Surrogate-model predictions for materials that may not exist

| compound | space group | system | method | remark | result |
|---|---|---|---|---|---|
| Sr2Zn2Co3 | C2/m | neutral Sr vacancy, Sr-rich | ML-r²SCAN | - | formation energy 1.65 eV |
| NH₄La(Si₂O₄)(SO₄)·H₂O | #14 | - | ML-r2SCAN+rVV10 | - | electron effective mass 16.2 electron masses |
| Ca₂GePPd₂ | #26 | - | ML-r²SCAN | - | plasma frequency 3.05 eV |
| non-crystalline SnO₂-ZnO-In₂O₃ (31.3 mol% ZnO and 11.7 mol% In₂O₃, balance SnO₂) | - | - | ML-r²SCAN | a learned potential made the glass | static dielectric constant 15.0 |
| AlCuMgTe₃ | #20 | - | ML-r2SCAN+rVV10 | - | predicted band gap 1.81 eV |
| ordered AlAs₀.₂P₀.₈ | #82 | - | ML-r2SCAN+rVV10 | - | shear modulus 50 GPa |
| Ac₃GeN | #221 | - | ML-r²SCAN | - | predicted band gap 0.00 eV |
| Cr₆FeMn | #123 | (101)-oriented surface | ML-r²SCAN | - | surface energy 2.40 J/m² |
| non-crystalline BaO-TeO₂ (molar ratio 82:18) | - | - | ML-r2SCAN with HSE06's shift | a learned potential made the glass; this method failed a lab check | predicted Tauc gap 3.62 eV |
| Ge₂Te₂Y₇ | #44 | v_{Ge}⁰ defect, Ge-rich | ML-r²SCAN | - | formation energy 3.23 eV |
| Ga₂S₅Sr₂ | #122 | Y_{Sr} defect | ML-HSE | further charges may be stable | transition level above valence band (0/-1) 3.14 eV |
| Br₈Ca₃Cs₂ | #12 | - | ML-r2SCAN+rVV10 | - | formation energy -2.24 eV per atom |
| P-4m2 InGaAs2(100) [zincblende (110)] on Fm-3m RbH(110), fit 3 | - | - | ML-r2SCAN+rVV10 with HSE06 band edges | - | valence offset (film less substrate) 2.45 eV |
| non-crystalline La₂O₃–Y₂O₃–In₂O₃–SnO₂ (57.3 mol% La₂O₃, 19.4 mol% Y₂O₃, 17.5 mol% In₂O₃, 5.8 mol% SnO₂) | - | - | ML-r2SCAN+rVV10 | a learned potential made the glass | Young's modulus 87 GPa |
| In₀.₃₇₅Ga₀.₆₂₅As₀.₈₁₂₅Sb₀.₁₈₇₅–Al₀.₈₇₅In₀.₁₂₅As heterointerface (substrate: InP(001)) | - | - | ML-HSE06 + spin-orbit coupling | this method failed a lab check | electron barrier from the first layer into the second 0.64 eV |
| non-crystalline SiO₂-HfO₂ (molar ratio 52:48) | - | - | ML-r2SCAN+rVV10 | a learned potential made the glass | density 5.39 g/cm³ |